Output of a DFT surrogate for real and hypothetical materials (not simulated directly).

* Cd2Ga2S5 (space group No. 61): ML-HSE06 predicted band gap 2.9 eV
* Re2RhSi2 (space group No. 166): ML-r²SCAN formation energy -0.3 eV/atom
* K6Ba6Cu7H12Cl21 (space group C2/c): ML-HSE06 predicted band gap 4.0 eV
* Ba2Li3Th2Ge4Pd5Ru4 (space group No. 119): ML-r²SCAN shear modulus 35 GPa
* a-SiLaBCaON (19.3 at.% Si, 13.4 at.% La, 4.3 at.% B, 2.4 at.% Ca, 46.7 at.% O and 13.9 at.% N): ML-r2SCAN+rVV10 (remark: a learned potential made the glass) Young's modulus 83 GPa
* InSb3O6(SeO4)2 (space group No. 14): ML-r²SCAN electronic permittivity by r2SCAN 3.8
* InAs0.875Sb0.125/InP on GaSb(110): ML-HSE06+SOC (remark: this method failed a lab check) hole barrier from the first layer into the second 0.4 eV
* Ba2SiSe4 (space group No. 40): ML-r²SCAN electron effective mass 0.6 m_e
* Zr3RhPd2 (space group Cmmm): ML-r²SCAN predicted band gap 0.0 eV
* MgMnCu4 (211) (space group No. 216): an ML model of the study of adsorption in HSE06 (starting from r2SCAN's structures) adsorption energy of S by HSE06 -2.0 eV
* YCu4Au (0001) (space group No. 187): ML-r²SCAN surface energy 1.5 J/m2
* Sc3Tc5Bi2I5 (space group No. 12): ML-r²SCAN shear modulus 12 GPa
* interface between NiAl(110) and Sn-terminated CaSnO3(010) (orthorhombic perovskite type): ML-r2SCAN+rVV10 with HSE06 band edges electron barrier 1.1 eV
* Ba3La9Ge8Au8 (space group No. 12): ML-HSE06 predicted band gap 0.0 eV
* CuCd2AlS4 (100) (space group No. 82): ML-RPBE adsorption energy of H by RPBE 0.0 eV
* amorphous Ti56Si44 oxynitride with 9% N: ML-HSE06 (remark: a learned potential made the glass) predicted gap with tail states 3.5 eV
* Na2BaPa2O7 (space group No. 139): ML-r²SCAN electronic permittivity 3.7
* PbAu gate on a-Al2O3: ML-r²SCAN (remark: a learned potential made the glass) unrelaxed work of separation 0.3 J/m²
* Ge4BAsN (space group No. 63): ML-r²SCAN resistivity at 300 K 37 μΩ cm
* La4GeSiSe2 (space group Imma): ML-r2SCAN+rVV10 plasma frequency 1.2 eV
* Ba7H10Br2O5 (space group No. 4): ML-r2SCAN+rVV10 formation energy -1.7 eV/atom
* VZnC (001) (space group No. 10): ML-r²SCAN surface energy 0.9 J/m2
* Zr2Al2W3C3 (space group P1): ML-r²SCAN formation energy -0.4 eV/atom
* amorphous Ni-Si-Nb alloy (32 at.% Si and 20 at.% Nb, balance Ni): ML-r²SCAN (remark: a learned potential made the glass) formation energy -0.4 eV/atom